{"compound": "Li₂Mg₂Si₃", "space_group": "Cmcm", "method": "ML-r2SCAN", "universal anisotropic index": 0.43}
{"compound": "La₂GeTaN₅", "space_group": "Cmc2₁", "method": "ML-r2SCAN", "universal anisotropic index": 0.46}
{"compound": "Al₃Mo₅", "space_group": "Immm", "method": "ML-r2SCAN", "universal anisotropic index": 0.37}
{"compound": "CsNdSe₂", "space_group": "R-3m", "method": "ML-r²SCAN+rVV10", "universal anisotropic index": 0.71}